We used a machine-learned model to estimate what the named method would give for every value below; these are not calculations or measurements. Some random noise has been added.

The ML-predicted r2SCAN number for the interfacial segregation energy (energy at the preferred interface site, taking the semiconductor interior as zero) of Bi substituting for Si at the interface of YGa6 on Si(001) (remark: an idealized interface) is -0.9 eV.
In ML-predicted HSE06, the neutral complex binding energy associated with the nearest-neighbour configuration of one Pd atom in place of a host Si atom and a single Ru interstitial in Si (Fd-3m) is about 2.1 eV.
If you need the relaxed separation work (lower of the values for leaving the impurity on the film or on the substrate) for Mo2C(101) (ζ-Fe2N structure) covered first with 1/4 ML of F and then with Mo(110) (remark: not checked against measurements), ML-predicted r2SCAN gives 2.7 J/m2.
The ML-predicted r2SCAN value of the relaxed work of separation (impurity left on the energetically preferred surface) for W(110)/WSi2(101) (molybdenum disilicide structure) with 1/3 ML of Cl between film and substrate (remark: not checked against measurements) is about 0.73 J/m².
What does ML-predicted HSE06 give for the pair dissociation energy (energy needed to split the neutral pair into isolated neutral defects) of substitutional B on the Zn site with substitutional Cu on the Zn site as its nearest neighbour in ZnO (P63mc)? about 2.6 eV.
Property: interfacial segregation energy (energy at the preferred interface site, taking the semiconductor interior as zero); system: the Sb-on-Si substitution at the SiGe(001) face beneath a layer of HfSi2 (remark: an idealized interface); ML-predicted r2SCAN value: -1.09 eV.
Next is In at a site normally held by Si at the interface of SiGe(001) with an overlayer of YGa2 (remark: an idealized interface), where ML-predicted r2SCAN puts the interface segregation energy at -0.84 eV.
Going by ML-predicted r2SCAN+rVV10, the relaxed separation work for the interface between Ni(111) and LaInO3(100) (orthorhombic perovskite structure) containing O at an areal density of 3.2 nm^-2 (remark: this method failed a lab check: a work of adhesion's change between two substrates) should be about 1.6 J/m².
System: Au(111) on HfN(110) (rock salt structure) with B at 9.7 atoms per nm² trapped beneath the film (remark: this method has passed no lab check, and failed one on pairs that react); functional: ML-predicted r2SCAN+rVV10; relaxed adhesion energy (work per area to split the interface, minimized over which surface keeps the impurity): about 2.37 J/m2.
